These notes report only estimates from a machine-learned model of what the named methods would give, not calculations or measurements. Some random noise has been added.

System: an empty In lattice site directly beside Sb substituting for As in In0.5Ga0.5As, with In and Ga in alternate (001) planes (the real alloy is mostly random); functional: ML-predicted HSE06; binding energy (drop in energy from two distant neutral defects to one neutral pair): 0.5 eV.
The ML-predicted HSE06 value of the defect-pair binding energy for Se substituting for O with the Au interstitial as its nearest neighbour in bixbyite Y2O3 (remark: all defects neutral) is 0.8 eV.
Modelling Sb at a site normally held by As in the first coordination shell of one Sn atom in place of a host In atom in In0.5Ga0.5As, with In and Ga in alternate (001) planes (the real alloy is mostly random) with ML-predicted HSE06, one finds that the pair dissociation energy (energy needed to split the neutral pair into isolated neutral defects) is 0.38 eV.
ML-predicted HSE06 predicts the binding energy (cost of moving the two defects far apart, all species neutral) for the 1NN complex of an interstitial Mo atom with the Zr_Ti substitutional defect in anatase TiO2 to be 0.40 eV.
For the binding energy (neutral pair relative to its separate neutral parts, positive if bound) of the B-on-Si substitution with an extra Co atom between lattice sites as its nearest neighbour in 4H-SiC, ML-predicted HSE06 yields about 3.0 eV.
ML-predicted HSE06 puts the defect-defect binding energy for F at a site normally held by O and interstitial Nb on neighbouring sites in HfO2 (Pca21) (remark: all defects neutral) at about -0.09 eV.
The ML-predicted HSE06 data give the neutral-state binding energy for a single As atom replacing Hf next to an empty O lattice site in Hf0.5Zr0.5O2 in hafnia's polar orthorhombic form, with Hf and Zr in alternate (001) planes as about 2.2 eV.
For an empty Si lattice site and a single H atom replacing O side by side in HfSiO4 (I41/amd), the pair binding strength (energy by which the neutral pair lies below its separate neutral constituents) at the ML-predicted HSE06 level of theory is about 4.7 eV.
According to ML-predicted HSE06, the binding energy (cost of moving the two defects far apart, all species neutral) for a defect pair in TiO2 (P42/mnm) with an extra Sc atom between lattice sites next to a single Cl atom replacing O equals -0.7 eV.
Property: defect binding energy (pair and separate parts all uncharged, positive means bound); system: Ge at a site normally held by In in the first coordination shell of the Pd_i defect in InGaAs2; ML-predicted HSE06 value: -0.1 eV.
For the 1NN complex of P substituting for O with substitutional Cl on the O site in MgO (Fm-3m), ML-predicted HSE06 gives the association energy (energy released on pairing, with all species neutral) as 4.58 eV.
Applied to the nearest-neighbour configuration of the F_C substitutional defect and one Mg atom in place of a host Si atom in 3C-SiC, ML-predicted HSE06 gives the neutral-pair binding energy as 4.1 eV.
With ML-predicted HSE06, the binding energy (energy released when two neutral defects form a neutral pair) for the first-neighbour pair formed by one Na atom in place of a host Si atom and a single W interstitial in hafnon, HfSiO4 is 10.3 eV.
Question: For the Bi-on-Al substitution as a nearest neighbour of one S atom in an interstitial position in α-Al2O3, what is the pair binding energy (energy of the isolated neutral defects minus that of the neutral pair) in ML-predicted HSE06? Answer: about 4.11 eV.
ML-predicted HSE06 pair binding energy (energy of the isolated neutral defects minus that of the neutral pair) for an interstitial vanadium atom immediately neighbouring Bi substituting for Si in SiO2: 4.72 eV.
